ML estimates for real and hypothetical materials (not first-principles results).

As₃DySe₆ (P2₁/m, #11) / ML-r²SCAN+rVV10 and r²SCAN / ΣI_IR 3330 km/mol
LaGaWO6 (P-31c) / ML-r2SCAN / ΣI_IR 10350 km/mol
InSbO4 (Cmcm) / ML-r2SCAN / ΣI_IR 4057 km/mol
CdCu₂GeOS₃ (Cm, #8) / ML-r2SCAN / ΣI_IR 2660 km/mol
CaF₁₂K₄Zn₃ (Cc, #9) / ML-r2SCAN / ΣI_IR 4293 km/mol
BCa₃N₃ (P6₃/m, #176) / ML-r2SCAN / ΣI_IR 6993 km/mol
ClErH₂O₂ (Pnma, #62) / ML-r2SCAN / ΣI_IR 2925 km/mol
AsO₁₀PTa₂ (P1̄, #2) / ML-r2SCAN / ΣI_IR 19206 km/mol
CaGd₂MnO₆ (P2₁/c, #14) / ML-r²SCAN+U and HSE06 / ΣI_IR 9210 km/mol
TlFeAt3 (Pnma) / ML-r²SCAN+U+rVV10 and PBEsol+U / ΣI_IR 448 km/mol
C16H14IN3O2 (P1) / ML-r2SCAN / ΣI_IR 7087 km/mol
Rb3C(NO3)F6 (Pm) / ML-r2SCAN / ΣI_IR 4146 km/mol
Ag₂Ca₃S₄ (Cmce, #64) / ML-r²SCAN+rVV10 and r²SCAN / ΣI_IR 3638 km/mol
Ce₂Mn₅Nb₃O₄₀P₁₀ (P1̄, #2) / ML-r²SCAN+U and HSE06 / ΣI_IR 43023 km/mol
AgBaLaO₂Se (Cmcm, #63) / ML-r²SCAN+rVV10 and r²SCAN / ΣI_IR 3482 km/mol
Li2RaP2 (I4/mmm) / ML-r2SCAN / ΣI_IR 2023 km/mol